Surrogate-model predictions

ML-r2SCAN+rVV10 predicts that cubic NbO(110) with a fcc Pt(111) overlayer has a work of separation of 3.4 J/m2.

ML-r2SCAN+rVV10 gives Zn(0001) on ZnO(11−20) (wurtzite structure) (remark: this method failed a lab check: a work of adhesion's change between two substrates) a work of separation of 1 J/m2.

ML-r2SCAN+rVV10 predicts that zinc-blende BeTe(100) with a hexagonal TaSi2(0001) overlayer (remark: this method failed a lab check: work of separation) has a work of separation of 1.7 J/m2.

ML-r2SCAN+rVV10 gives orthorhombic ScSi(001) with a cubic La(111) overlayer a work of separation of 2.1 J/m2.

ML-r2SCAN+rVV10 predicts that hexagonal MoN(11-20) with a hexagonal Ta2GaC(0001) overlayer has a work of separation of 4.6 J/m2.

ML-r2SCAN+rVV10 gives C15 HfMo2(110) with a hcp Os(0001) overlayer a work of separation of 5.6 J/m2.

ML-r2SCAN+rVV10 gives cubic GeTe(100) with a bcc Cs(100) overlayer (remark: this method failed a lab check: work of separation) a work of separation of 0.6 J/m2.

ML-r2SCAN+rVV10 gives P-3m1 CaCd2As2(10-11) on I4/m Ba2CaWO6(110) a work of separation of 0.9 J/m2.

ML-r2SCAN+rVV10 predicts that cubic CeO2(111) with a cementite-type Cr3C(001) overlayer (remark: this method failed a lab check: work of separation) has a work of separation of 3 J/m2.

ML-r2SCAN+rVV10 predicts that trigonal Cs2PtC2(11-20) with a C40 TaGe2(10-11) overlayer (remark: this method failed a lab check: work of separation) has a work of separation of 0.9 J/m2.

ML-r2SCAN+rVV10 gives Sr(111) in contact with trigonal boria-structured B2O3(01−11) (remark: this method failed a lab check: a work of adhesion's change between two substrates) a work of separation of 0.5 J/m2.

ML-r2SCAN+rVV10 gives Fm-3m Ca(111) on R-3m RbErO2(0001) (remark: this method failed a lab check: work of separation) a work of separation of 0.2 J/m2.